formula  space group  theory  effective mass of electrons [m0]
Mg2 O6 Sr1 Te1  R3̄  ML-r2SCAN  0.51
Ba2 Mg1 O12 S3  I4̄  ML-HSE06 with spin-orbit coupling where it matters, over all directions  0.53
Cd1 Cl10 Cs1 Cu2 Eu1  P1̄  ML-r2SCAN+U+rVV10  13.8
Cs3Rb6Mn4O16  P-1  ML-r2SCAN+U  15.6
Ba4 Cd2 F26 Mg6 Mn1  Cmcm  ML-r2SCAN  0.62
As2 Cl2 Hg3  P1̄  ML-r2SCAN+rVV10  0.36
Te4As4SeS  P-3m1  ML-r2SCAN  0.143
ZnBi2Se4  Cmc21  ML-r2SCAN+rVV10  0.28
Br7 O1 Y3  P3m1  ML-r2SCAN+rVV10  1.81
C₂₂H₂₇CoO₆Ti  P1  ML-r2SCAN+rVV10  23.9
NaIn3S5  P42/mcm  ML-r2SCAN+rVV10  0.248
F4 Na1 O1 Os1  C2/m  ML-r2SCAN  11.7
As2 Cs1 K1 Zn2  P3̄m1  ML-r2SCAN+rVV10  0.118
Fr1 Mg2 O6 Te1  P1  ML-r2SCAN+U  9.6
F7 Pb2 Rh1  P2₁/c  ML-r2SCAN  2.49
Cl1 Mg1 Mn1 O4 V1  P1̄  ML-r2SCAN  11.1
Ni2 Pr4 S11 Zn3  P6̄m2  ML-r2SCAN  1.98
C₁₈H₂₄N₄O₈S₂  P1̄  ML-r2SCAN+rVV10  6.9
Br6 K2 Na1 Rb3  C2/m  ML-r2SCAN+rVV10  0.37
C₁₃H₂₂SSi₂  P1̄  ML-r2SCAN+rVV10  4.7
Ag3 Cr1 O24 P6  P1  ML-r2SCAN+U  5.7
C₁₅H₁₁NaBr₃N₅O₃  P1̄  ML-r2SCAN+rVV10  7.3
CaAsO3F  P-1  ML-r2SCAN  0.59
Ba14 Cu14 S38 Zn2 Zr7  P2₁/c  ML-r2SCAN+rVV10  1.33